Approximate values from a learned model for materials that may not exist (not first-principles results).

Hf-Lu-Mg-O glass (cation ratio Hf:Lu:Mg = 50:30:20); ML-r²SCAN+rVV10 (remark: a learned potential made the glass); formation energy E_f -3.62 eV/atom
HfTiGe2 in Pnma, (110) surface; ML-r²SCAN+rVV10; electron work function 4.19 eV
barium gold hafnium sulfide BaAu2HfS4 in C222_1, orthorhombic, Vac_Ba center; ML-r²SCAN+rVV10 with HSE06 band edges (remark: further charges may be stable); (0/1-) level relative to the valence band maximum 0.05 eV
In0.4375Al0.125Ga0.4375P/In0.6875Al0.3125P interface on Zn0.625Mg0.375Se(001); ML-HSE06 + spin-orbit coupling (remark: this method failed a lab check); CBO (In0.6875Al0.3125P − In0.4375Al0.125Ga0.4375P) 0.05 eV
zinc molybdenum oxide ZnMo2O7 in R-3, rhombohedral; ML-r²SCAN; G-modulus 15.1 GPa
Ag2SnTe2Se in Cmc21; ML-r²SCAN+rVV10; hole eff. mass 0.73 m_e
HfGe2/GaN(10-10) metal-semiconductor junction; ML-r²SCAN; energy per unit interface area 0.45 J m-2
Rb2PtS2 in Immm; ML-r²SCAN and r²SCAN+rVV10; low-frequency dielectric constant 8.2
Si26.1Ta6.9O61.6N5.4 glass; an ML model of a learned potential; dens. 3.32 g/cm3
La-Si-Mg-O glass (cation ratio La:Si:Mg = 51:42:7); ML-r²SCAN (remark: a learned potential made the glass); predicted bandgap with tail states 4.47 eV
(100) Mg4MnO4Se surface in I-4, tetragonal, from the bulk band edges; ML-HSE06; ionization potential 5.05 eV
amorphous Ba29S59Si12; ML-r²SCAN+rVV10 (remark: a learned potential made the glass); formation energy E_f -1.63 eV/atom
amorphous Zr81Nb19 oxide; ML-r²SCAN+rVV10 (remark: a learned potential made the glass); formation energy E_f -3.49 eV/atom
intermetallic La3Al2In in P4/mmm, tetragonal; ML-r²SCAN; bare plasma frequency ωpl 3.08 eV
beryllium monoxide in F-43m, cubic, 300 K; ML-r²SCAN; phonon thermal conductivity of the isotopically pure crystal 323 W m⁻¹ K⁻¹
CaPd4Ag in F-43m, (110) surface; an ML model of the study of adsorption in HSE06+D4 (starting from r²SCAN's structures); ΔE_ads of S (HSE06-D4) -2.20 eV